Estimated by a model fitted to DFT

[ML-estimated r²SCAN+rVV10] cubic PtSn2(110) grown on hexagonal Ti2GaC(0001): W_sep = 3.49 J m⁻²
[ML-estimated r²SCAN+rVV10] P-3m1 Ag2F(10-10) on Im-3m Mo(100): W_sep = 3.02 J m⁻²
[ML-estimated r²SCAN+rVV10] P-3m1 PtSe2(0001) on Pm-3m NbIr3(111): W_sep = 1.92 J m⁻²
[ML-estimated r²SCAN+rVV10] I-42d CdSiAs2(101) on Pm-3m CsBr(100): W_sep = 0.36 J m⁻²
[ML-estimated r²SCAN+rVV10] hexagonal SrPd5(0001) grown on monoclinic InTaO4(010) (remark: this method failed a lab check: work of separation): W_sep = 1.62 J m⁻²
[ML-estimated r²SCAN+rVV10] cubic TiIr3(110) grown on hexagonal Hf(10-11): W_sep = 6.21 J m⁻²
[ML-estimated r²SCAN+rVV10] P63/mmc Hf(10-10) on Im-3m Li(100): W_sep = 1.74 J m⁻²
[ML-estimated r²SCAN+rVV10] orthorhombic Ta5B6(010) grown on cubic Rb2TeCl6(100) (remark: this method failed a lab check: work of separation): W_sep = 0.43 J m⁻²
[ML-estimated r²SCAN+rVV10] SnSe(010) (Cmcm) grown on cubic SrO(100): W_sep = 0.44 J m⁻²
[ML-estimated r²SCAN+rVV10] bcc Cs(111) grown on zinc-blende ZnTe(111)A (remark: this method failed a lab check: work of separation): W_sep = 1.16 J m⁻²
[ML-estimated r²SCAN+rVV10] Ce(001)/LiYF4(101) (remark: this method failed a lab check: a work of adhesion's change between two substrates): W_sep = 0.85 J m⁻²
[ML-estimated r²SCAN+rVV10] Li(110)/Ti-terminated Ti2GaC(0001) (remark: this method has passed no lab check, and failed one on pairs that react): W_sep = 2.05 J m⁻²